Estimated by a model fitted to DFT

estimated r2SCAN+rVV10 predicts that the Pt(100) [Fm-3m]/PtO$_{2}$(010) [Pnnm] interface (remark: this method failed a lab check: work of separation) has a work of separation of 2.62 J/m². estimated r2SCAN+rVV10 gives Pm-3m YZn(111) on C2/c CaGa4O7(20-1) (remark: this method failed a lab check: work of separation) a work of separation of 3.27 J/m². estimated r2SCAN+rVV10 gives Pm-3m MgAg(111) on Fd-3m LaRh2(111) a work of separation of 2.43 J/m². estimated r2SCAN+rVV10 predicts that the TiAl$_{3}$(112) [I4/mmm]/TaIr$_{3}$(100) [Pm-3m] interface has a work of separation of 5.2 J/m². estimated r2SCAN+rVV10 gives Fm-3m Au(110) on I4/mmm La2O2Te(101) (remark: this method failed a lab check: work of separation) a work of separation of 0.89 J/m². estimated r2SCAN+rVV10 predicts that the NbAs(001) [I4$_{1}$md]/LaPb$_{3}$(100) [Pm-3m] interface has a work of separation of 2.86 J/m². estimated r2SCAN+rVV10 predicts that the W$_{2}$C(101) [Pbcn]/TaAs(101) [I4$_{1}$md] interface has a work of separation of 4.17 J/m². estimated r2SCAN+rVV10 predicts that Pm-3m Ca3PN(100) on Fm-3m BaS(100) has a work of separation of 0.81 J/m². estimated r2SCAN+rVV10 gives P21/m ZrS3(001) on P42/nmc HfO2(001) a work of separation of 0.33 J/m². estimated r2SCAN+rVV10 gives the TiSi$_{2}$(001) [Fddd]/KNO$_{3}$(11-20) [R3m] interface (remark: this method failed a lab check: work of separation) a work of separation of 1.32 J/m². estimated r2SCAN+rVV10 gives the AuSn$_{4}$(001) [Ccce]/Au(111) [Fm-3m] interface a work of separation of 1.48 J/m². estimated r2SCAN+rVV10 gives the YSi$_{2}$(11-20) [P6/mmm]/Pa(101) [I4/mmm] interface a work of separation of 2.69 J/m².